Al2 Hf2 Pd1 Se10 Ti1 in No. 8 / ML-r2SCAN+rVV10 / Fermi velocity vF (rms): 1.90 ×10⁵ m/s
Ag1 Ca1 Pd1 Y1 in No. 99 / ML-r2SCAN meta-GGA / Fermi velocity vF (rms): 6.14 ×10⁵ m/s
B2 Ru3 Zr1 in No. 191 / ML-r2SCAN meta-GGA / Fermi velocity vF (rms): 4.19 ×10⁵ m/s
Al4 Ba3 Mg12 Sc3 W1 in No. 160 / ML-r2SCAN meta-GGA / Fermi velocity vF (rms): 2.80 ×10⁵ m/s
Bi6 Si1 Te5 in No. 12 / ML-r2SCAN+rVV10 / Fermi velocity vF (rms): 4.79 ×10⁵ m/s
Hf1 Ti1 V3 in No. 63 / ML-r2SCAN meta-GGA / Fermi velocity vF (rms): 1.80 ×10⁵ m/s
Ca2 Mg1 O6 V1 in No. 146 / ML-r2SCAN+U / Fermi velocity vF (rms): 1.09 ×10⁵ m/s
ZnGa3Ru16Pt20 in P4mm / ML-r2SCAN meta-GGA / Fermi velocity vF (rms): 4.00 ×10⁵ m/s
Ag3 As9 Ba1 Sr2 in No. 15 / ML-r2SCAN+rVV10 / Fermi velocity vF (rms): 3.62 ×10⁵ m/s
Ga1 Ru3 Y3 in No. 63 / ML-r2SCAN meta-GGA / Fermi velocity vF (rms): 3.12 ×10⁵ m/s
Ag15 Co4 Ni2 Si6 Ti1 in No. 176 / ML-r2SCAN meta-GGA / Fermi velocity vF (rms): 3.42 ×10⁵ m/s
Dy5Ru2Te2 in Cmce / ML-r2SCAN meta-GGA / Fermi velocity vF (rms): 2.41 ×10⁵ m/s
Fe1 Sn5 W2 in No. 139 / ML-r2SCAN meta-GGA / Fermi velocity vF (rms): 3.84 ×10⁵ m/s
Ca1 Pd2 Sr5 in No. 71 / ML-r2SCAN meta-GGA / Fermi velocity vF (rms): 3.90 ×10⁵ m/s
Ag2 As1 Cl6 Ni2 in No. 12 / ML-r2SCAN+U / Fermi velocity vF (rms): 2.16 ×10⁵ m/s
Ge1 Mn7 in No. 139 / ML-r2SCAN meta-GGA / Fermi velocity vF (rms): 3.14 ×10⁵ m/s
LaTb6Zn2 in Pmn21 / ML-r2SCAN meta-GGA / Fermi velocity vF (rms): 1.88 ×10⁵ m/s
Ba2Pd3 in Cmcm / ML-r2SCAN meta-GGA / Fermi velocity vF (rms): 4.13 ×10⁵ m/s
Pd8 Y3 Zn1 in No. 160 / ML-r2SCAN meta-GGA / Fermi velocity vF (rms): 3.99 ×10⁵ m/s
N2 Sc3 Y3 in No. 11 / ML-r2SCAN meta-GGA / Fermi velocity vF (rms): 2.02 ×10⁵ m/s
Zr12Ta18Nb15V5Si10 in P4/nbm / ML-r2SCAN meta-GGA / Fermi velocity vF (rms): 2.28 ×10⁵ m/s
La5 Ni2 Y1 in No. 71 / ML-r2SCAN meta-GGA / Fermi velocity vF (rms): 2.89 ×10⁵ m/s
Al1 Ir4 Zn4 in No. 139 / ML-r2SCAN meta-GGA / Fermi velocity vF (rms): 5.85 ×10⁵ m/s
Mg1 Rh4 Sc2 Zn1 in No. 123 / ML-r2SCAN meta-GGA / Fermi velocity vF (rms): 6.04 ×10⁵ m/s